## Pb2Sr2Ni8V7SiS32 (P1)
ML-r2SCAN+U results
energy change from FM to the most stable non-FM ordering: -13 meV per magnetic atom

## Ni5Sn4O13 (C2)
ML-r2SCAN+U results
energy change from FM to the most stable non-FM ordering: -28 meV per magnetic atom

## MnNiScO4 (P2/m)
ML-r2SCAN+U results
energy change from FM to the most stable non-FM ordering: -49 meV per magnetic atom

## Ti3V6Cr3Sn9O32 (Cm)
ML-r2SCAN+U results
energy change from FM to the most stable non-FM ordering: -8 meV per magnetic atom